ML-r2SCAN+rVV10 gives BaSi2O5(100) (Pnma)/MgTe2O5(010) (Pbcn), lattice match 2 (remark: this method failed a lab check) a work of separation per unit area of 0.42 J/m^2.

ML-r2SCAN+rVV10 predicts that Ia-3 La2O3(110) on F-43m ScPdSb(110) (remark: this method failed a lab check) has a work of separation per unit area of 1.29 J/m^2.

ML-r2SCAN+rVV10 predicts that MgO(100) (Fm-3m)/PtCoO2(0001) (R-3m) (remark: this method failed a lab check) has a work of separation per unit area of 2.30 J/m^2.

ML-r2SCAN+rVV10 gives Ti2AlC(0001) (P6_3/mmc)/YPtSb(110) (F-43m) (remark: this method failed a lab check) a work of separation per unit area of 3.07 J/m^2.